Machine-learning estimates, not calculations

- β-W (110) on a cubic ScPd3 (111) substrate: ML-predicted r2SCAN+rVV10 work per unit area to separate the interface into two free surfaces 4.15 J m-2
- K (110) on HfN (001) (rock salt type): ML-predicted r2SCAN+rVV10 (remark: this method has passed no lab check, and failed one on pairs that react) reversible work per unit area to separate the interface into two free surfaces 0.57 J m-2
- tetragonal HfH2 (112) on a hexagonal Ti2InN (0001) substrate: ML-predicted r2SCAN+rVV10 work per unit area to separate the interface into two free surfaces 2.83 J m-2
- hexagonal Zr (10-11) on a hexagonal Ti2AlC (0001) substrate: ML-predicted r2SCAN+rVV10 work per unit area to separate the interface into two free surfaces 3.75 J m-2
- β-Ta2N (0001) on a rhombohedral MgTiO3 (0001) substrate: ML-predicted r2SCAN+rVV10 (remark: this method failed a lab check: work of separation) work per unit area to separate the interface into two free surfaces 3.18 J m-2
- In (101) on TiO2-terminated BaTiO3 (001) (cubic perovskite type): ML-predicted r2SCAN+rVV10 (remark: this method failed a lab check: a work of adhesion's change between two substrates) reversible work per unit area to separate the interface into two free surfaces 0.84 J m-2
- orthorhombic AlGaN2 (100) [wurtzite (11-20)] on a β-TeO3 (01-12) substrate: ML-predicted r2SCAN+rVV10 work per unit area to separate the interface into two free surfaces 3.5 J m-2
- monoclinic Y2SiO5 (11-1) on a monoclinic Te2O5 (100) substrate: ML-predicted r2SCAN+rVV10 work per unit area to separate the interface into two free surfaces 1.48 J m-2